Estimated by a model fitted to DFT

P-3m1 TiTe₂(0001) deposited on P4/mmm CoPt(100) / ML-r2SCAN+rVV10 / work per unit area to separate the interface into two free surfaces: 1.49 J/m^2
Fm-3m Al(100) deposited on C2/c NdB₃O₆(10-1) / ML-r2SCAN+rVV10 (remark: this method failed a lab check: work of separation) / work per unit area to separate the interface into two free surfaces: 0.49 J/m^2